Estimated by a model fitted to DFT

Q: What does surrogate r²SCAN+rVV10 give for an I41/amd lutetium orthovanadate (110)/4H silicon carbide (10-10) junction?
A: The interfacial work of separation is 2.14 J/m^2.

Task: estimate the surrogate r²SCAN+rVV10 result for a Pm-3m TmTl(110)/I-42d zinc germanium phosphide (100) junction (remark: this method failed a lab check: work of separation).
Answer: interfacial work of separation 2.04 J/m^2

Task: estimate the surrogate r²SCAN+rVV10 result for Cmce CoGe2(110) on Fm-3m Ni(110).
Answer: interfacial work of separation 4 J/m^2

Q: What does surrogate r²SCAN+rVV10 give for a Cmcm YGe3(010)/Pm-3m ScPd3(100) junction?
A: The interfacial work of separation is 3.95 J/m^2.

Q: What does surrogate r²SCAN+rVV10 give for a Pnma cobalt monoboride (210)/P-62m SrP(10-10) junction (remark: this method failed a lab check: work of separation)?
A: The interfacial work of separation is 2.12 J/m^2.

Q: What does surrogate r²SCAN+rVV10 give for Amm2 BaTiO3(010) on Pnma Sb2Se3(100)?
A: The interfacial work of separation is 0.53 J/m^2.

Q: What does surrogate r²SCAN+rVV10 give for a P42/mnm iridium oxide (101)/Pnma palladium monogermanide (011) junction?
A: The interfacial work of separation is 1.88 J/m^2.

Q: What does surrogate r²SCAN+rVV10 give for a P6/mmm aluminum diboride (10-12)/Pnnm OsAs2(101) junction (remark: this method failed a lab check: work of separation)?
A: The interfacial work of separation is 2.49 J/m^2.

Q: What does surrogate r²SCAN+rVV10 give for an I41/amd calcium chromate (100)/P-62m CaAgP(10-10) junction?
A: The interfacial work of separation is 1.02 J/m^2.

Q: What does surrogate r²SCAN+rVV10 give for Pm-3m HoRh(110) on P4/mbm Ta3B2(111)?
A: The interfacial work of separation is 3.71 J/m^2.

Task: estimate the surrogate r²SCAN+rVV10 result for a Pm-3m Pd3Sn(111)/Fm-3m sodium oxide (111) junction (remark: this method failed a lab check: work of separation).
Answer: interfacial work of separation 0.6 J/m^2

Task: estimate the surrogate r²SCAN+rVV10 result for F-43m GaN(100) on C2/m MgV2O6(001).
Answer: interfacial work of separation 2.59 J/m^2

Task: estimate the surrogate r²SCAN+rVV10 result for P4/mmm TiAl(110) on Fm-3m CaS(100) (remark: this method failed a lab check: work of separation).
Answer: interfacial work of separation 1.37 J/m^2

Task: estimate the surrogate r²SCAN+rVV10 result for an I41md niobium arsenide (001)/Im-3m iron(111) junction.
Answer: interfacial work of separation 4.88 J/m^2

Task: estimate the surrogate r²SCAN+rVV10 result for an I4/mcm diiron boride (001)/Pm-3m Cu3Au(100) junction.
Answer: interfacial work of separation 4.38 J/m^2

Q: What does surrogate r²SCAN+rVV10 give for Pm-3m SmRh(110) on P4/mmm CuAu(001)?
A: The interfacial work of separation is 3.18 J/m^2.

Task: estimate the surrogate r²SCAN+rVV10 result for a P6/mmm YCu5(10-10)/P4/nmm lanthanum oxychloride (001) junction (remark: this method failed a lab check: work of separation).
Answer: interfacial work of separation 0.64 J/m^2

Task: estimate the surrogate r²SCAN+rVV10 result for P-6m2 TaN(11-20) on Pna21 MgGeN2(010) (remark: this method failed a lab check: work of separation).
Answer: interfacial work of separation 3.36 J/m^2

Q: What does surrogate r²SCAN+rVV10 give for Pnma SrRuO3(100) on Pnma CaSnO3(001) (remark: this method failed a lab check: work of separation)?
A: The interfacial work of separation is 3.25 J/m^2.

Task: estimate the surrogate r²SCAN+rVV10 result for an I-42d copper aluminum disulfide (101)/I4mm PZT 50/50 (100) [perovskite (110)] junction.
Answer: interfacial work of separation 1.12 J/m^2

Task: estimate the surrogate r²SCAN+rVV10 result for a R32 trinickel diselenide (10-11)/Fm-3m zirconium carbide (100) junction.
Answer: interfacial work of separation 1.48 J/m^2

Q: What does surrogate r²SCAN+rVV10 give for Fm-3m SnTe(100) on P42/mcm AgTaF6(001)?
A: The interfacial work of separation is 0.53 J/m^2.

Task: estimate the surrogate r²SCAN+rVV10 result for a Pnma Ru2Si(100)/P21/m Ir4Si5(100) junction.
Answer: interfacial work of separation 4.16 J/m^2

Task: estimate the surrogate r²SCAN+rVV10 result for a P63/mmc ruthenium(10-11)/Fm-3m nickel disilicide (110) junction.
Answer: interfacial work of separation 4.53 J/m^2